Neural-network predictions for possibly hypothetical materials (not first-principles results)

compound; symmetry; theory; electron effective mass [electron masses]
monoclinic Be2 H6 Mg1; P2_1/c; ML-r²SCAN; 0.74
C14H17La3O4Se; P-1; ML-r2SCAN+rVV10; 8.8
trigonal K3 La1 O8 Ta2; P-3m1; ML-r²SCAN; 0.58
CsSb(VO4)2; P-3; ML-r²SCAN; 2.9
BaVOF4; Fdd2; ML-r2SCAN+U; 17.0
orthorhombic Bi1 Co1 Sb2 Se4; Pnma; ML-r2SCAN+rVV10; 0.51
orthorhombic Ba2 Ge6 N7 Sb1 Sn4; P2_12_12_1; ML-r²SCAN; 0.46
orthorhombic As2 Ra2 Zn1; Ibam; ML-r2SCAN+rVV10; 0.45